## amorphous Al0.75Ta0.25O1.453N0.198
ML-r²SCAN results
remark: a learned potential made the glass
formation energy: -2.81 eV atom⁻¹

## amorphous Ge0.75Mg0.25O0.875N0.583
ML-r²SCAN results
remark: a learned potential made the glass
formation energy: -1.64 eV atom⁻¹

## amorphous As84Mg16 oxide
ML-r²SCAN results
remark: a learned potential made the glass
formation energy: -1.98 eV atom⁻¹

## amorphous 55SiO2–19.4La2O3–20MgO–5.6Al2O3 (mol%)
ML-r²SCAN results
remark: a learned potential made the glass
formation energy: -3.24 eV atom⁻¹

## amorphous Sb44Ti43Sc13 oxynitride with 37% N
ML-r²SCAN results
remark: a learned potential made the glass
formation energy: -1.77 eV atom⁻¹

## amorphous Ge30Sb16Te54
ML-r2SCAN+D3 results
remark: a learned potential made the glass
formation energy: 0.03 eV atom⁻¹

## amorphous La69Si31 oxide
ML-r²SCAN results
remark: a learned potential made the glass
formation energy: -3.47 eV atom⁻¹

## amorphous Sb11As9Si4S76
ML-r2SCAN+D3 results
remark: a learned potential made the glass
formation energy: -0.09 eV atom⁻¹

## amorphous Si29Te71
ML-r2SCAN+D3 results
remark: a learned potential made the glass
formation energy: 0.02 eV atom⁻¹

## amorphous 50.4Y2O3–45TeO2–4.7La2O3 (mol%)
ML-r²SCAN results
remark: a learned potential made the glass
formation energy: -2.91 eV atom⁻¹

## amorphous Sb25Ge8Se67
ML-r2SCAN+D3 results
remark: a learned potential made the glass
formation energy: -0.15 eV atom⁻¹

## amorphous Sb37In9Te54
ML-r2SCAN+D3 results
remark: a learned potential made the glass
formation energy: -0.06 eV atom⁻¹